{"formula": "hexagonal CsLi4Zr6Cu9O19", "sg": "#193", "xc": "ML-r2SCAN", "energy offset between the first and second valence bands [eV]": 0.000}